Learned estimates of DFT results for real and hypothetical materials:

Within ML-r2SCAN+rVV10, CaTiO3 (100) with a Ni (001) overlayer (remark: this method failed a lab check) is found to have an ideal work of separation of 1.55 J/m2.
Within ML-r2SCAN+rVV10, LaScO3 (001) with a Tl (0001) overlayer (remark: this method failed a lab check) is found to have an ideal work of separation of 0.58 J/m2.
Within ML-r2SCAN+rVV10, NbSi2 (0001) with a Tl (0001) overlayer (remark: this method failed a lab check) is found to have an ideal work of separation of 1.46 J/m2.
Ta2Si (101) with an Ag (111) overlayer was studied in ML-r2SCAN+rVV10 (remark: this method failed a lab check), where its ideal work of separation equals 2.65 J/m2.
Within ML-r2SCAN+rVV10, NiSi (011) with a Nb (110) overlayer (remark: this method failed a lab check) is found to have an ideal work of separation of 3.99 J/m2.
CuZn(110) on MgF2(110) (rutile structure) was studied in ML-r2SCAN+rVV10 (remark: this method failed a lab check), where its ideal work of separation equals 0.48 J/m2.
Re-terminated ReB2 (0001) with a Ru (0001) overlayer was studied in ML-r2SCAN+rVV10 (remark: this method failed a lab check), where its ideal work of separation equals 5.75 J/m2.
Mo(110) on Sn-ended CaSnO3(010) (orthorhombic perovskite structure) was studied in ML-r2SCAN+rVV10 (remark: this method failed a lab check), where its ideal work of separation equals 3.14 J/m2.
Within ML-r2SCAN+rVV10, Ga-terminated Ti2GaC (0001) with a Na (110) overlayer (remark: this method failed a lab check) is found to have an ideal work of separation of 1.25 J/m2.
Within ML-r2SCAN+rVV10, NiGe (011) with a Rh (111) overlayer (remark: this method failed a lab check) is found to have an ideal work of separation of 3.36 J/m2.
C54-type TiSi2 (010) with a Zn (0001) overlayer was studied in ML-r2SCAN+rVV10 (remark: this method failed a lab check), where its ideal work of separation equals 1.84 J/m2.
Within ML-r2SCAN+rVV10, Ru(0001) on Al-ended Nb2AlC(0001) (211 MAX structure) (remark: this method failed a lab check) is found to have an ideal work of separation of 4.85 J/m2.